Values estimated by a neural network for known or invented materials (not calculations):

When In0.8125Ga0.1875As0.3125P0.6875/AlAs0.5P0.5 on InP(001) is calculated with ML-HSE06 + spin-orbit coupling (remark: this method failed a lab check), the conduction-band offset (AlAs0.5P0.5 minus In0.8125Ga0.1875As0.3125P0.6875) is 0.22 eV.
When In0.0625Al0.5625Ga0.375As/Al0.9375Ga0.0625As on GaAs(001) is calculated with ML-HSE06 + spin-orbit coupling (remark: this method failed a lab check), the conduction-band offset (Al0.9375Ga0.0625As minus In0.0625Al0.5625Ga0.375As) is -0.20 eV.
We ran ML-HSE06 + spin-orbit coupling on the In0.6875Al0.0625Ga0.25As–GaSb0.75As0.25 heterointerface, strained to InP (001) (remark: this method failed a lab check) and found that its conduction-band offset (GaAs0.25Sb0.75 minus In0.6875Al0.0625Ga0.25As) is 0.66 eV.
When the Ga0.875In0.125As–Ga0.9375In0.0625As heterointerface, strained to GaAs (001) is calculated with ML-HSE06 + spin-orbit coupling (remark: this method failed a lab check), the conduction-band offset (In0.0625Ga0.9375As minus In0.125Ga0.875As) is 0.06 eV.
We ran ML-HSE06 + spin-orbit coupling on the CdSe0.5625S0.4375–GaSb0.6875As0.3125 heterointerface, strained to GaAs0.1875Sb0.8125 (001) (remark: this method failed a lab check) and found that its conduction-band offset (GaAs0.3125Sb0.6875 minus CdS0.4375Se0.5625) is 0.39 eV.
We ran ML-HSE06 + spin-orbit coupling on GaAs0.6875Sb0.3125/Al0.6875Ga0.3125As on Ge(110) (remark: this method failed a lab check) and found that its conduction-band offset (Al0.6875Ga0.3125As minus GaAs0.6875Sb0.3125) is 0.14 eV.
We ran ML-HSE06 + spin-orbit coupling on the In0.0625Al0.9375As0.0625P0.9375–Ga0.75Al0.25P heterointerface, strained to GaAs0.125P0.875 (001) (remark: this method failed a lab check) and found that its conduction-band offset (Al0.25Ga0.75P minus In0.0625Al0.9375As0.0625P0.9375) is 0.41 eV.
We ran ML-HSE06 + spin-orbit coupling on the In0.5625Al0.0625Ga0.375As–In0.75Ga0.25As0.5P0.5 heterointerface, strained to InP (001) (remark: this method failed a lab check) and found that its conduction-band offset (In0.75Ga0.25As0.5P0.5 minus In0.5625Al0.0625Ga0.375As) is 0.10 eV.
We ran ML-HSE06 + spin-orbit coupling on the Ga0.75In0.25Sb–Cd0.6875Zn0.3125Se heterointerface, strained to In0.8125Al0.1875As (001) (remark: this method failed a lab check) and found that its conduction-band offset (Zn0.3125Cd0.6875Se minus In0.25Ga0.75Sb) is -0.51 eV.
We ran ML-HSE06 + spin-orbit coupling on the Al0.8125In0.1875N–Ga0.875In0.125N heterointerface, strained to GaN (0001) (remark: this method failed a lab check) and found that its conduction-band offset (In0.125Ga0.875N minus In0.1875Al0.8125N) is -0.68 eV.
We ran ML-HSE06 + spin-orbit coupling on the Ga0.25In0.75As–Hg0.125Cd0.8125Mg0.0625S0.9375Se0.0625 heterointerface, strained to InP (110) (remark: this method failed a lab check) and found that its conduction-band offset (Hg0.125Cd0.8125Mg0.0625S0.9375Se0.0625 minus In0.75Ga0.25As) is 0.07 eV.
When the MgTe0.875S0.125–Mg0.875Cd0.125S heterointerface, strained to Zn0.125Cd0.875Te (001) is calculated with ML-HSE06 + spin-orbit coupling (remark: this method failed a lab check), the conduction-band offset (Cd0.125Mg0.875S minus MgS0.125Te0.875) is -0.66 eV.
When the GaP0.5625As0.4375–Al0.9375In0.0625P heterointerface, strained to GaP (001) is calculated with ML-HSE06 + spin-orbit coupling (remark: this method failed a lab check), the conduction-band offset (In0.0625Al0.9375P minus GaAs0.4375P0.5625) is -0.58 eV.
We ran ML-HSE06 + spin-orbit coupling on the Al0.6875Ga0.3125P0.8125Sb0.1875–Ge0.375Si0.625 heterointerface, strained to Ge (110) (remark: this method failed a lab check) and found that its conduction-band offset (Si0.625Ge0.375 minus Al0.6875Ga0.3125P0.8125Sb0.1875) is -0.19 eV.
When the In0.25Ga0.75As0.125Sb0.875–MgTe0.75Se0.25 heterointerface, strained to InAs (001) is calculated with ML-HSE06 + spin-orbit coupling (remark: this method failed a lab check), the conduction-band offset (MgSe0.25Te0.75 minus In0.25Ga0.75As0.125Sb0.875) is 0.89 eV.
When the Al0.25In0.75As–In0.25Ga0.75As0.375Sb0.625 heterointerface, strained to Al0.875Ga0.125Sb (001) is calculated with ML-HSE06 + spin-orbit coupling (remark: this method failed a lab check), the conduction-band offset (In0.25Ga0.75As0.375Sb0.625 minus In0.75Al0.25As) is 0.13 eV.